A machine-learned model estimated all of the following values to approximate the stated functional; they are not calculations or measurements. Some random noise has been added.

When the Sc_i defect and an interstitial C atom in adjacent positions in the Al2O3 (R-3c) lattice is treated with ML-estimated HSE06, the pairing energy (isolated neutral defects minus neutral pair, positive if bound) is about 6.3 eV.
Applied to the Rh(111)/ZnO(10-10) (wurtzite structure) interface with 5.0 atoms/nm² of C (remark: not checked against measurements), ML-estimated r2SCAN gives the impurity-modified work of separation as about 1.3 J/m2.
For the relaxed separation work (lower of the values for leaving the impurity on the film or on the substrate) for an interface holding 7.2 atoms/nm² of Cl between Nb(110) and Ta-ended tungsten carbide-type TaN(0001) (remark: not checked against measurements), the ML-estimated r2SCAN value is 0.23 J/m².
Note on the 1NN complex of the Cl-on-S substitution with one Si atom in place of a host Zn atom in zinc-blende ZnS: binding energy (energy released when two neutral defects form a neutral pair) with ML-estimated HSE06 is 0.9 eV.
We consider θ-Al2O3 with a single Cd atom replacing Al sitting right next to an extra vanadium atom between lattice sites, for which the ML-estimated HSE06 defect-pair binding energy (all species neutral, positive for attraction) is 6.1 eV.
With exchange and correlation described by ML-estimated r2SCAN+rVV10, the work of adhesion (energy per area to part the interface into relaxed surfaces, leaving the impurity where the energy is lower) for corundum-type Al2O3(0001) covered first with F at 11.7 atoms per nm² and then with Sb(0001) (remark: this method failed a lab check: a work of adhesion's change between two substrates) is 1.30 J/m2.
What does ML-estimated r2SCAN give for the best-site segregation energy (interface minus semiconductor interior) of an interface between TiCu and Ge(001) containing an interstitial Mo atom (remark: an idealized interface)? -3.59 eV.
The relaxed separation work obtained with ML-estimated r2SCAN for Ba(110) bonded to calcium hexaboride-type LaB6(111) with 0.75 ML of F in between (remark: not checked against measurements) is 1.3 J/m².
Modelling a pair of adjacent defects in orthorhombic Si2N2O comprising Nb occupying one Si site and a vacancy left by a missing N atom (remark: all defects neutral) with ML-estimated HSE06, one finds that the binding energy is 4.58 eV.
Checked the ML-estimated r2SCAN+rVV10 relaxed adhesion energy (work per area to split the interface, minimized over which surface keeps the impurity) for the AgMg(110)/Mg-ended MgB2(0001) (aluminium diboride structure) junction incorporating 5.6 atoms of Si per square nanometre (remark: this method has passed no lab check, and failed one on pairs that react) and got 1.88 J/m².
With the ML-estimated HSE06 functional, the pair dissociation energy (energy needed to split the neutral pair into isolated neutral defects) for Ni at a site normally held by Ge next to a single Cr atom replacing Ge in SiGe (F-43m) works out to 0.35 eV.
The short answer is that the ML-estimated HSE06 binding energy (separated minus paired, all defects neutral) for the Cr_Si substitutional defect with one Pt atom in place of a host Si atom as its nearest neighbour in SiGe, ordered as zinc blende (the real alloy is random) is 0.2 eV.
The entry for a complex of Pd at a site normally held by Al and Fe at a site normally held by Al at nearest-neighbour separation in α-Al2O3 records the ML-estimated HSE06 neutral-pair binding energy (positive when the pair is more stable than its separate neutral parts) as 1.09 eV.
For a system consisting of polar orthorhombic HfO2 containing Nb at an interstitial site and Ba at a site normally held by Hf as nearest neighbours, the ML-estimated HSE06 binding energy (neutral pair relative to its separate neutral parts, positive if bound) is 6.4 eV.
Result for a defect pair in Ge with Se occupying one Ge site next to a single Au atom replacing Ge, ML-estimated HSE06 level, neutral-state binding energy: 1.93 eV.
In this work, the dopant segregation energy for a substitutional Bi atom at the plane of contact between Pt3Si and SiGe(001) (remark: an idealized interface) at the ML-estimated r2SCAN level is -1.3 eV.
Note that the ML-estimated r2SCAN solute segregation energy (energy with the dopant at its preferred interface site less that with it in the semiconductor) for one Pt atom in an interstitial position sitting between the HfGa2 film and the Ge(001) surface (remark: an idealized interface) is about -3.16 eV.
